formula	space group	system	theory	remark	result
triclinic HfP$_{2}$S$_{6}$	No. 1	at a temperature of 300 K	ML-r2SCAN+rVV10	-	isotope-pure lattice thermal conductivity (LTC) 4.2 W/m·K
orthorhombic ZrMn$_{6}$Ga$_{6}$	No. 44	-	ML-r2SCAN meta-GGA	-	formation energy -0.26 eV per atom
tetragonal Ni$_{2}$ThS$_{4}$	No. 88	neutral vacancy on the sulfur sublattice, S-rich	ML-r2SCAN+rVV10	-	defect formation energy 2.88 eV
cubic AgNpBr$_{6}$	No. 225	-	ML-r2SCAN meta-GGA	without LO-TO splitting	maximum zone-center phonon frequency (no LO-TO splitting) 193 cm-1
ferroelectric orthorhombic HfO$_{2}$ (110) grown on tetragonal CuBSe$_{2}$ (101)	-	-	ML-r2SCAN+rVV10 with HSE06 band edges	-	VBO (HfO$_{2}$ relative to CuBSe$_{2}$) -3.23 eV
Zn$_{0.8}$Er$_{0.2}$O$_{1.1}$/GaN	-	-	ML-r2SCAN with hybrid band edges	a learned potential made the glass; this method failed a lab check; 4f levels left out	CBO (Zn$_{0.8}$Er$_{0.2}$O$_{1.1}$ relative to GaN) -0.33 eV
monoclinic CrIn$_{3}$Te$_{12}$Ir$_{2}$	No. 12	-	ML-r2SCAN+rVV10	-	formation energy -0.27 eV per atom
GaSb/Hg$_{0.0625}$Zn$_{0.9375}$Te heterojunction, strained to InAs (001)	-	-	ML-HSE06+SOC	this method failed a lab check	CBO (Hg$_{0.0625}$Zn$_{0.9375}$Te relative to GaSb) 0.47 eV
TiS3	P21/m	Bi on S's site	ML-HSE06 hybrid DFT	further charges may be stable	(-/0) charge transition level above the VBM 0.65 eV
rhombohedral LiAg$_{3}$Ta$_{4}$O$_{12}$	No. 146	-	ML-r2SCAN meta-GGA	-	electron effective mass 0.75 mₑ
orthorhombic Ho$_{2}$O$_{2}$S	No. 37	-	ML-HSE06 hybrid DFT	-	high-frequency dielectric constant 4.55
Ni$_{5}$Ga$_{3}$/α-Ga$_{2}$O$_{3}$ (11$\bar{2}$0)	-	-	ML-r2SCAN meta-GGA	-	interface energy E$_{int}$ 1.59 J m⁻²
AgNbO$_{3}$/KTaO$_{3}$ heterojunction, strained to KSbO$_{3}$ (001)	-	-	an ML model of a dielectric-dependent hybrid+SOC	this method failed a lab check	CBO (KTaO$_{3}$ relative to AgNbO$_{3}$) 0.60 eV
MoSe$_{2}$ monolayer in contact with PtTe	-	-	ML-r2SCAN+rVV10	-	unrelaxed work of separation W$_{sep}$ 0.33 J m⁻²
hexagonal MoSeS	No. 186	antimony incorporated on the selenium sublattice, optimal growth conditions for forming the defect	ML-r2SCAN+rVV10 with HSE06 band edges	further charges may be stable	defect formation energy E^f for a mid-gap Fermi level 0.63 eV
a-Sn$_{8}$Ge$_{38}$Te$_{37}$Se$_{17}$	-	-	ML-r2SCAN with HSE06's shift	a learned potential made the glass; this method failed a lab check	predicted optical band gap (Tauc) 0.47 eV
Ta$_{0.8}$Nd$_{0.2}$O$_{2.3}$/WS$_{2}$ monolayer	-	-	ML-r2SCAN with hybrid band edges	a learned potential made the glass; this method failed a lab check; 4f levels left out	CBO (Ta$_{0.8}$Nd$_{0.2}$O$_{2.3}$ relative to WS$_{2}$) 1.10 eV
tetragonal Sm$_{2}$O$_{2}$Te (101) grown on trigonal Mg$_{4}$Ta$_{2}$O$_{9}$ (0001)	-	-	ML-r2SCAN+rVV10 with HSE06 band edges	4f levels left out	VBO (Sm$_{2}$O$_{2}$Te relative to Mg$_{4}$Ta$_{2}$O$_{9}$) 3.40 eV
amorphous 56.2SiO$_{2}$·35.7HfO$_{2}$·8.1Y$_{2}$O$_{3}$	-	-	ML-r2SCAN meta-GGA	a learned potential made the glass	static dielectric constant 9.4
tetragonal Na$_{5}$Co$_{2}$S$_{4}$Br	No. 107	-	ML-r2SCAN meta-GGA	-	m$_{h}$* 3.10 mₑ
PbV2O7	Pa-3	O vacancy, in the growth that favours it most	ML-r2SCAN with HSE06 band edges	further charges may be stable	defect formation energy E^f for a mid-gap Fermi level 0.54 eV
monoclinic Sr$_{2}$TiSiO$_{6}$	No. 4	-	ML-r2SCAN+rVV10, averaged at 300 K	-	mean hole effective mass m$_{h}$* 2.96 mₑ
orthorhombic Zr$_{5}$TlGaBiB$_{6}$	No. 65	-	ML-r2SCAN meta-GGA	-	predicted E$_{g}$ 0.00 eV
hexagonal RbNaLi$_{4}$F$_{6}$	No. 186	-	ML-HSE06 hybrid DFT	-	predicted E$_{g}$ 9.05 eV